Properties predicted by machine learning for possibly hypothetical materials (not simulated directly)

| formula | theory | remark | estimated Tauc gap [eV] |
|---|---|---|---|
| Zr40Ge34As26 glass | ML-r2SCAN with HSE06's shift | a learned potential made the glass; this method failed a lab check | 2.1 |
| Zr0.88Mg0.12O0.81N0.72 glass | ML-r2SCAN with HSE06's shift | a learned potential made the glass; this method failed a lab check | 3.1 |